Surrogate-model predictions

At the ML-r²SCAN+rVV10 level, La(111)/VSi2(0001) (remark: this method has passed no lab check, and failed one on pairs that react) shows an ideal work of separation (W_sep) of 2.77 J m-2. At the ML-r²SCAN+rVV10 level, the cubic Fe(111)/tetragonal Pd4S(110) interface shows a separation work of 3.56 J m-2. According to ML-r²SCAN+rVV10, Pnma LaCrO3(100) on Pnma GdScO3(001) has a separation work of 3.11 J m-2. According to ML-r²SCAN+rVV10, P63/mmc Ti2InN(0001) on Fm-3m InTe(100) has a separation work of 2.8 J m-2.